## MgCu₂SiGe₂Te₅Se₂ (Cm)
ML-hybrid DFT (HSE06) results
estimated energy gap: 1.08 eV

## SrAlGeF (P4/nmm)
ML-hybrid DFT (HSE06) results
estimated energy gap: 0.10 eV

## TaNb₅Te₁₂ (C2/m)
ML-hybrid DFT (HSE06) results
estimated energy gap: 0.00 eV

## Tl₂Sn₃I₈ (C2/m)
ML-hybrid DFT (HSE06) results
estimated energy gap: 2.55 eV

## BeTlAlSiAs₄ (I4̄)
ML-hybrid DFT (HSE06) results
estimated energy gap: 1.29 eV

## WSi₂As₄ (P6̄m2)
ML-hybrid DFT (HSE06) results
estimated energy gap: 1.01 eV

## TiPd₃S₄ (Pm3̄n)
ML-hybrid DFT (HSE06) results
estimated energy gap: 0.00 eV

## TlY₂MgSe₄ (Cmcm)
ML-hybrid DFT (HSE06) results
estimated energy gap: 0.00 eV